crystal	symmetry	system	theory	remark	result
AgNpF₅	Immm	-	ML-r2SCAN+U	-	formation energy per atom -3.12 eV per atom
Ca(100) (Fm-3m) on an YNi₂(100) (Fd-3m) substrate	-	-	ML-r2SCAN+rVV10	this method failed a lab check	separation work 1.90 J/m^2
Ba₂VTaO₆	Fm-3m	-	ML-r2SCAN+U	without LO-TO splitting	highest optical phonon frequency at Γ 775 cm⁻¹
MgB₃N₃Se	P-3	(11-20) surface	ML-r2SCAN meta-GGA	-	IP 5.49 eV
amorphous In₀.₃₉Sn₀.₃₇Mg₀.₁₅Al₀.₀₉Ox	-	-	ML-r2SCAN meta-GGA	a learned potential made the glass	dielectric constant κ (static) 14.4
As₂S₃	P2₁/c	arsenic-site silicon (Si_As)	ML-HSE06 hybrid DFT	further charges may be stable	acceptor ionization energy (0/-1) 1.53 eV
MgAuF₅	P-1	-	ML-r2SCAN meta-GGA	-	static k value 4.63
CaNi(PO₄)(OH)	P2₁2₁2₁	-	ML-r2SCAN+U and HSE06	-	ion-clamped dielectric constant 3.03
KNi₃Ba₂	Cmcm	(112) surface	ML-r2SCAN meta-GGA	-	specific surface energy 0.32 J/m^2
BaSi₆N₈	Imm2	nitrogen-site phosphorus (P_N), at the defect's most favorable μ limit	ML-r2SCAN with HSE06 band edges	further charges may be stable	defect formation energy E^f for a mid-gap Fermi level 1.93 eV
Li₄FeSnO₆	C2	-	ML-r2SCAN+U	-	average electron effective mass 3.7 m0
AgIrF₆	I-4m2	-	ML-r2SCAN meta-GGA	-	average electron effective mass 13.5 m0
amorphous Si₀.₇₂P₀.₁₆Mg₀.₁₂Ox	-	-	ML-r2SCAN+rVV10	a learned potential made the glass	mass density ρ_m 2.33 g/cm³
Al₀.₃₇₅In₀.₆₂₅As/InP interface, coherently strained to (001)-oriented GaAs	-	-	ML-HSE06 with spin–orbit coupling	this method failed a lab check	E_c(second layer) - E_c(first layer) -0.11 eV
C₆H₈O₂N₃Br	P-1	-	ML-GW (G₀W₀@r2SCAN)	-	estimated VBM–CBM gap 5.38 eV
CdGa₃SiP₅	C222₁	phosphorus-site carbon (C_P)	ML-r2SCAN with HSE06 band edges	further charges may be stable	acceptor ionization energy (0/-1) 0.03 eV
CaPdGe₄	P2₁/m	-	ML-r2SCAN meta-GGA	-	estimated VBM–CBM gap 0.00 eV
CaCoF₄	I4₁/a	-	ML-r2SCAN+U	-	average electron effective mass 22.6 m0
ordered Mg₀.₇₅Cd₀.₂₅Se	I-42m	magnesium-site lithium (Li_Mg)	an ML model of the study of a defect (r2SCAN+rVV10, against HSE06's band edges, with one trapped carrier's self-interaction removed)	further charges may be stable	defect formation energy (DFE) with E_F at the center of the band gap, under defect-favoring growth conditions 0.33 eV
ordered Hf₀.₅Zr₀.₅S₂	P-42m	hydrogen in an interstitial position (Hᵢ), at the defect's most favorable μ limit	ML-r2SCAN with HSE06 band edges	further charges may be stable	defect formation energy E^f for a mid-gap Fermi level 0.73 eV
Li₂Zn₂Ge₂O₇	P-1	(1-21) surface	ML-r2SCAN meta-GGA	-	specific surface energy 0.89 J/m^2
La₀.₇Si₀.₃O₁.₆₅/4H-SiC heterojunction	-	-	ML-r2SCAN with hybrid band edges	a learned potential made the glass; this method failed a lab check	E_c(insulator) - E_c(semiconductor) 1.24 eV
RaSr2Mg3Co3H18	I41md	-	ML-r2SCAN meta-GGA	-	rigidity modulus 40.0 GPa
AlAs₀.₈₇₅P₀.₁₂₅/GaAs₀.₅₆₂₅Sb₀.₄₃₇₅ interface, coherently strained to (001)-oriented InP	-	-	ML-HSE06 with spin–orbit coupling	this method failed a lab check	E_v(first layer) - E_v(second layer) -0.82 eV